# ML estimates for possibly hypothetical materials

With ML-r2SCAN+rVV10 with HSE06 band edges, we obtain for Pt (100)/ZnFe2O4 (110) (remark: this method failed a lab check) a p-type Schottky barrier of 1.8 eV.
Calculations on In6IrGe2 (P-62m, #189) with ML-DFT-r2SCAN yield a density of states at the Fermi level of 0.30 per eV per atom.
Calculations on MoHfCa2O6 (P21/c, #14) with ML-r2SCAN+U yield a transverse wave speed cT of 3.8 km s⁻¹.
With ML-DFT-r2SCAN, we obtain for Nb4Sc3La3Si4Ge4 (P1, #1) an elastic constant C11 of 190 GPa.